crystal	symmetry	case	theory	result
FeNiO(PO4)	Pnma	temperature: 300 K	ML-r2SCAN+U	isotopically pure κ_ph 5.3 W m⁻¹ K⁻¹
YPtPO6	P312	temperature: 300	ML-r²SCAN	Tr(κ_L)/3 of the isotopically pure material at 300 K (BTE, r2SCAN functional) 14.7 W m⁻¹ K⁻¹
Sc3Al5HgTe9S4	Fd-3m	-	ML-r2SCAN+rVV10	Tr(κ_L)/3 of the isotopically pure material at 300 K (BTE, r2SCAN functional) 1.14 W m⁻¹ K⁻¹
SrZnTeS	P3m1	-	ML-r²SCAN	Tr(κ_L)/3 of the isotopically pure material at 300 K (BTE, r2SCAN functional) 2.13 W m⁻¹ K⁻¹
YScTe2Se2	P-1	temperature: 300	ML-r²SCAN	Tr(κ_L)/3 of the isotopically pure material at 300 K (BTE, r2SCAN functional) 1.04 W m⁻¹ K⁻¹
La2SiO4S	Pbcm	temperature: 300 K	ML-r²SCAN	isotopically pure κ_ph 2.33 W m⁻¹ K⁻¹
Li2FeTiO4	Cc	at 300 K	ML-r2SCAN+U	isotopically pure κ_ph 4.9 W m⁻¹ K⁻¹
Ca5S2N2	P4_322	temperature: 300 K	ML-r²SCAN	isotopically pure κ_ph 3.5 W m⁻¹ K⁻¹
IrClF	P4/nmm	at 300 K	ML-r²SCAN	isotopically pure κ_ph 8.6 W m⁻¹ K⁻¹
PbCd2O4	Pbam	-	ML-r²SCAN	Tr(κ_L)/3 of the isotopically pure material at 300 K (BTE, r2SCAN functional) 5.4 W m⁻¹ K⁻¹
MgAgVO4	Pnma	at 300 K	ML-r²SCAN	isotopically pure κ_ph 1.87 W m⁻¹ K⁻¹
InGe2AsTe6	R3	temperature: 300	ML-r2SCAN+rVV10	Tr(κ_L)/3 of the isotopically pure material at 300 K (BTE, r2SCAN functional) 1.54 W m⁻¹ K⁻¹
Al8AsP7	F-43m	-	ML-r²SCAN	Tr(κ_L)/3 of the isotopically pure material at 300 K (BTE, r2SCAN functional) 62 W m⁻¹ K⁻¹
CuTiS3	P2_1/c	temperature: 300 K	ML-r²SCAN	isotopically pure κ_ph 1.98 W m⁻¹ K⁻¹
Sr3BaF8	I4/mmm	temperature: 300 K	ML-r²SCAN	isotopically pure κ_ph 5.3 W m⁻¹ K⁻¹
CsAsS6	Pmn2_1	temperature: 300 K	ML-r2SCAN+rVV10	isotopically pure κ_ph 0.40 W m⁻¹ K⁻¹
CsHoCoSe3	Cmcm	temperature: 300 K	ML-r2SCAN+rVV10	isotopically pure κ_ph 1.80 W m⁻¹ K⁻¹
Ca2INbO6	P21/c	at 300 K	ML-r²SCAN	isotopically pure κ_ph 2.85 W m⁻¹ K⁻¹
NbP2O7	P2_1	temperature: 300 K	ML-r²SCAN	isotopically pure κ_ph 2.16 W m⁻¹ K⁻¹
K3FeO3	R-3c	at 300 K	ML-r²SCAN	isotopically pure κ_ph 1.47 W m⁻¹ K⁻¹
LaAl4Fe4Cu4NiO20	P-1	at 300 K	ML-r2SCAN+U	isotopically pure κ_ph 8.7 W m⁻¹ K⁻¹
Sr14In14TeO37	P4/nbm	temperature: 300 K	ML-r²SCAN	isotopically pure κ_ph 2.19 W m⁻¹ K⁻¹
K2CsAlP2	Ibam	-	ML-r²SCAN	Tr(κ_L)/3 of the isotopically pure material at 300 K (BTE, r2SCAN functional) 1.44 W m⁻¹ K⁻¹
WTeS	P-3m1	temperature: 300	ML-r2SCAN+rVV10	Tr(κ_L)/3 of the isotopically pure material at 300 K (BTE, r2SCAN functional) 40 W m⁻¹ K⁻¹
ScIrS3	P-1	temperature: 300 K	ML-r²SCAN	isotopically pure κ_ph 7.3 W m⁻¹ K⁻¹
Cr3Mo2O12	Pbcn	at 300 K	ML-r²SCAN	isotopically pure κ_ph 3.6 W m⁻¹ K⁻¹
La4Sm2Si6O21	P21	at 300 K	ML-r2SCAN+U	isotopically pure κ_ph 1.50 W m⁻¹ K⁻¹
CaMnCu2F8	C2	at 300 K	ML-r2SCAN+U	isotopically pure κ_ph 1.80 W m⁻¹ K⁻¹
GaSnSbO6	P4_2nm	temperature: 300 K	ML-r²SCAN	isotopically pure κ_ph 24.2 W m⁻¹ K⁻¹
NaBa2LaF8	P4_22_12	-	ML-r²SCAN	Tr(κ_L)/3 of the isotopically pure material at 300 K (BTE, r2SCAN functional) 1.90 W m⁻¹ K⁻¹
YAgO2	P6_3/mmc	-	ML-r²SCAN	Tr(κ_L)/3 of the isotopically pure material at 300 K (BTE, r2SCAN functional) 17.8 W m⁻¹ K⁻¹
Ca3V2O8	R-3m	temperature: 300 K	ML-r²SCAN	isotopically pure κ_ph 1.62 W m⁻¹ K⁻¹